Estimates from a network trained on simulations for known or invented materials (not simulated directly):

Formula	Symmetry	Case	Method	Surface energy γ [J m-2]
In5O7	C2/m, #12	(10-2)-oriented surface	ML-r²SCAN+rVV10	0.94
Ag2MgSe4Sn	I-4, #82	(101)-oriented surface	ML-r²SCAN+rVV10	0.49
Ca2Cu2SrTi3Zn	Cmcm, #63	(101)-oriented surface	ML-DFT (LDA)	1.06
Ag18GeKLa6Rb4Sr6	P4/mmm, #123	(001)-oriented surface	ML-DFT-r2SCAN	0.16